Estimated by a model fitted to DFT

surrogate r2SCAN+rVV10 gives Pnma Cr3C2(001) on R-3m NaTmS2(10-14) (remark: this method failed a lab check: work of separation) a work of interfacial separation of 1.8 J/m².

surrogate r2SCAN+rVV10 gives Ag₂GeO₃(011) grown on Na₂PtO₂(011) a work of interfacial separation of 1.3 J/m².

surrogate r2SCAN+rVV10 gives P42/mmc PtS(101) on R3m InSe(0001) a work of interfacial separation of 0.3 J/m².

surrogate r2SCAN+rVV10 predicts that HfSe₃(001) grown on GdGaO₃(100) has a work of interfacial separation of 0.7 J/m².

surrogate r2SCAN+rVV10 gives I-42d CuAlTe2(110) on Fm-3m Mg2Sn(110) a work of interfacial separation of 0.6 J/m².

surrogate r2SCAN+rVV10 gives I4/mcm SrS2(112) on Pa-3 PtAs2(100) a work of interfacial separation of 0.9 J/m².

surrogate r2SCAN+rVV10 gives SrCO₃(100) grown on CdP₂(100) a work of interfacial separation of 0.5 J/m².

surrogate r2SCAN+rVV10 predicts that Fm-3m RbCl(100) on Fm-3m Cs2PbCl6(100) has a work of interfacial separation of 0.1 J/m².

surrogate r2SCAN+rVV10 gives Sr(001) in contact with VN(001) (remark: this method has passed no lab check, and failed one on pairs that react) a work of separation (WoS) of 1.2 J/m².

surrogate r2SCAN+rVV10 gives Al₂TiO₅(010) grown on SrCl₂(110) a work of interfacial separation of 0.6 J/m².

surrogate r2SCAN+rVV10 gives YbIn(110) grown on YIr₂(111) a work of interfacial separation of 2.9 J/m².

surrogate r2SCAN+rVV10 gives Fm-3m NaI(100) on I222 Ag2BaSnS4(001) a work of interfacial separation of 0.2 J/m².

surrogate r2SCAN+rVV10 predicts that Ni₃N(10-11) grown on Ni₃Se₂(10-11) has a work of interfacial separation of 2.5 J/m².

surrogate r2SCAN+rVV10 gives MgPd(110) grown on Ag₃PSe₄(010) (remark: this method failed a lab check: work of separation) a work of interfacial separation of 1.3 J/m².

surrogate r2SCAN+rVV10 predicts that Pt₂Ge₃(100) grown on V(110) has a work of interfacial separation of 4 J/m².

surrogate r2SCAN+rVV10 gives I-42d CaGeN2(001) on Fd-3m Ge(110) a work of interfacial separation of 1.7 J/m².

surrogate r2SCAN+rVV10 gives Fe₂B(211) grown on ErAuSn(110) (remark: this method failed a lab check: work of separation) a work of interfacial separation of 2.7 J/m².

surrogate r2SCAN+rVV10 predicts that Be(0001) grown on ScPd₃(100) has a work of interfacial separation of 3.9 J/m².

surrogate r2SCAN+rVV10 predicts that LaSe(100) grown on ZnAs(010) (remark: this method failed a lab check: work of separation) has a work of interfacial separation of 1.3 J/m².

surrogate r2SCAN+rVV10 gives InTe(111) grown on NbSi₂(0001) a work of interfacial separation of 1.6 J/m².

surrogate r2SCAN+rVV10 predicts that CrB(111) grown on hexagonal GaN(10-10) (remark: this method failed a lab check: work of separation) has a work of interfacial separation of 2.3 J/m².

surrogate r2SCAN+rVV10 gives RuAl(110) in contact with BaWO₄(001) (remark: this method failed a lab check: a work of adhesion's change between two substrates) a work of separation (WoS) of 0.6 J/m².

surrogate r2SCAN+rVV10 gives CuAlS₂(101) grown on In₂Ge₂O₇(010) a work of interfacial separation of 0.9 J/m².

surrogate r2SCAN+rVV10 gives Fm-3m LuS(100) on Pnnm RuAs2(010) (remark: this method failed a lab check: work of separation) a work of interfacial separation of 1.9 J/m².

surrogate r2SCAN+rVV10 predicts that Pm-3m HfRu(111) on P63/mmc Tm(0001) has a work of interfacial separation of 3.9 J/m².

surrogate r2SCAN+rVV10 gives NiAl(110) grown on Li₂AgSb(110) (remark: this method failed a lab check: work of separation) a work of interfacial separation of 1.7 J/m².

surrogate r2SCAN+rVV10 gives Pb(001) in contact with MgSiN₂(100) (remark: this method failed its lab check) a work of separation (WoS) of 0.9 J/m².

surrogate r2SCAN+rVV10 predicts that Pt₃Ge₂(001) grown on Re(0001) has a work of interfacial separation of 3 J/m².

surrogate r2SCAN+rVV10 predicts that hexagonal NbN(10-10) grown on AlB2-type YSi₂(10-10) has a work of interfacial separation of 1.6 J/m².

surrogate r2SCAN+rVV10 predicts that Si₃Ge(110) [diamond structure (100)] grown on GaAs(100) has a work of interfacial separation of 3.1 J/m².

surrogate r2SCAN+rVV10 predicts that LiO(10-10) grown on InNbO₄(110) has a work of interfacial separation of 0.7 J/m².

surrogate r2SCAN+rVV10 gives P-3m1 CaMg2Sb2(0001) on R-3 MgPdF6(01-12) a work of interfacial separation of 2.8 J/m².